Rh(001) in contact with Mg-ended MgB2(0001) by ML-r²SCAN+rVV10 (remark: this method failed a lab check) -> work of separation 4.46 J/m²
W(110) on Mo2B(101) (CuAl2 structure) by ML-r²SCAN+rVV10 (remark: this method failed a lab check) -> work of separation 5.47 J/m²
Ag(111) in contact with rutile-structured GeO2(100) by ML-r²SCAN+rVV10 (remark: this method failed a lab check) -> work of separation 0.59 J/m²
W(110) on Ti-ended Ti2SC(0001) (211 MAX structure) by ML-r²SCAN+rVV10 (remark: this method failed a lab check) -> work of separation 5.08 J/m²
Co(0001) in contact with Sc-ended ScB2(11−21) by ML-r²SCAN+rVV10 (remark: this method failed a lab check) -> work of separation 2.85 J/m²
NiAl(110) in contact with Li2O(111) by ML-r²SCAN+rVV10 (remark: this method failed a lab check) -> work of separation 0.51 J/m²
CuAu(101) in contact with corundum-structured Ga2O3(01−12) by ML-r²SCAN+rVV10 (remark: this method failed a lab check) -> work of separation 1.24 J/m²
Cu(001) in contact with Sr-ended SrZrO3(101) by ML-r²SCAN+rVV10 (remark: this method failed a lab check) -> work of separation 1.07 J/m²
Re(0001) in contact with B-ended VB2(0001) by ML-r²SCAN+rVV10 (remark: this method failed a lab check) -> work of separation 5.10 J/m²
La(001) in contact with Nb2C(0001) by ML-r²SCAN+rVV10 (remark: this method failed a lab check) -> work of separation 2.76 J/m²
Cd(0001) in contact with BaWO4(101) by ML-r²SCAN+rVV10 (remark: this method failed a lab check) -> work of separation 0.41 J/m²
NiAl(110) in contact with Sr-ended SrVO3(001) by ML-r²SCAN+rVV10 (remark: this method failed a lab check) -> work of separation 1.11 J/m²
Re(0001) in contact with YOF(0001) by ML-r²SCAN+rVV10 (remark: this method failed a lab check) -> work of separation 0.56 J/m²
Y(0001) on TaN-ended TaN(0001) (ε-TaN structure) by ML-r²SCAN+rVV10 (remark: this method failed a lab check) -> work of separation 4.35 J/m²
Tl(0001) in contact with TeO2(100) by ML-r²SCAN+rVV10 (remark: this method failed a lab check) -> work of separation 0.39 J/m²
Sb(0001) in contact with LaGaO3(100) by ML-r²SCAN+rVV10 (remark: this method failed a lab check) -> work of separation 0.42 J/m²
W(110) in contact with B-ended ReB2(0001) by ML-r²SCAN+rVV10 (remark: this method failed a lab check) -> work of separation 4.86 J/m²
Pb(111) on B-ended AlB2(10−14) (aluminium diboride structure) by ML-r²SCAN+rVV10 (remark: this method failed a lab check) -> work of separation 1.17 J/m²
Ce(111) in contact with Mg-ended KMgF3(001) by ML-r²SCAN+rVV10 (remark: this method failed a lab check) -> work of separation 0.68 J/m²
Rh(111) in contact with MgAl2O4(001) by ML-r²SCAN+rVV10 (remark: this method failed a lab check) -> work of separation 0.99 J/m²
Sb(0001) in contact with Ti-ended Ti3AlC2(0001) by ML-r²SCAN+rVV10 (remark: this method failed a lab check) -> work of separation 2.13 J/m²
Cu3Au(111) in contact with BaF2(111) by ML-r²SCAN+rVV10 (remark: this method failed a lab check) -> work of separation 0.48 J/m²
Al(111) in contact with NaF(110) by ML-r²SCAN+rVV10 (remark: this method failed a lab check) -> work of separation 0.61 J/m²
Sn(100) in contact with C49-structured TiSi2(010) by ML-r²SCAN+rVV10 (remark: this method failed a lab check) -> work of separation 1.56 J/m²